Machine-learning estimates, not calculations

β-Ga2O3, complex of a Fe atom occupying a Ga lattice site and an interstitial vanadium atom by ML-estimated HSE06 (remark: shallow levels aren't counted) -> ε(2+/3+) − Ev 1.65 eV
m-HfO2, As-Sc pair (As_Hf–Sc_Hf) by ML-estimated HSE06 (remark: shallow levels aren't counted) -> ε(0/1+) − Ev 0.5 eV
LaAlO3 (space group R-3c), Sb migration by the interstitial mechanism, rhombohedral, charge +5 by ML-estimated HSE06 -> migration barrier 2.95 eV
wurtzite GaN, migration of the Au interstitial, q=-1 by estimated HSE06 -> migration barrier 0.91 eV